Surrogate-model predictions

ML-estimated r²SCAN+rVV10 run on Cmcm YGe(010) on C2/c Cu6Sn5(110) finished: ideal work of separation = 2.11 J m-2